Sr2CaMgSe4 [P2_1/c]
functional: ML-r2SCAN+rVV10
hole effective mass mp*: 0.93 m_e

CaHF [P4/nmm]
functional: ML-r2SCAN
hole effective mass mp*: 1.18 m_e

B3PS3 [Imm2]
functional: ML-r2SCAN
hole effective mass mp*: 0.47 m_e

RbLi2AgS2 [Ibam]
functional: ML-r2SCAN
hole effective mass mp*: 1.02 m_e

NaSb [P2_1/c]
functional: ML-r2SCAN+rVV10
hole effective mass mp*: 0.83 m_e

Bi6TiO8(PO4)2 [C2]
functional: ML-r2SCAN
hole effective mass mp*: 4.3 m_e

SrLa2S2F4 [I4/mmm]
functional: ML-r2SCAN
hole effective mass mp*: 0.95 m_e

Bi15H8OBr4 [P1]
functional: ML-r2SCAN+rVV10
hole effective mass mp*: 1.09 m_e

Rb2NaPaSe4 [P2/m]
functional: ML-r2SCAN+rVV10
hole effective mass mp*: 1.54 m_e

NbCo4B2PSe6S6 [R3]
functional: ML-r2SCAN+rVV10
hole effective mass mp*: 2.33 m_e

PrB3O6 [C2/c]
functional: ML-r2SCAN
hole effective mass mp*: 2.39 m_e

ordered Cs0.2K0.8F [C2/m]
functional: ML-r2SCAN
hole effective mass mp*: 8.0 m_e

Cd2H12OsCI6N6 [Cc]
functional: ML-r2SCAN+rVV10
hole effective mass mp*: 6.1 m_e

NaHfCu3SeS3 [P4/nmm]
functional: ML-r2SCAN
hole effective mass mp*: 1.22 m_e

CsNa2Ag3P2 [R-3m]
functional: ML-r2SCAN
hole effective mass mp*: 0.48 m_e

BaSb2Te4 [P6_3mc]
functional: ML-r2SCAN+rVV10
hole effective mass mp*: 0.68 m_e

CaV(ScO3)2 [P-1]
functional: ML-r2SCAN+U
hole effective mass mp*: 12.2 m_e

MgPbBr2Cl2 [P3m1]
functional: ML-r2SCAN+rVV10
hole effective mass mp*: 1.68 m_e

LaMg3As3 [P6_3/mmc]
functional: ML-r2SCAN
hole effective mass mp*: 0.66 m_e

BaY2Ti6Zn3O19 [R32]
functional: ML-r2SCAN
hole effective mass mp*: 2.61 m_e

RbGaCl4 [Pnma]
functional: ML-r2SCAN+rVV10
hole effective mass mp*: 5.2 m_e

CaZrO2Cl2 [P-42_1m]
functional: ML-r2SCAN+rVV10
hole effective mass mp*: 2.59 m_e

YOF [R-3m]
functional: ML-r2SCAN
hole effective mass mp*: 2.96 m_e

BiYS3 [Pnma]
functional: ML-r2SCAN+rVV10, without spin-orbit coupling, averaged at 300 K, over all directions
average hole effective mass: 1.22 m_e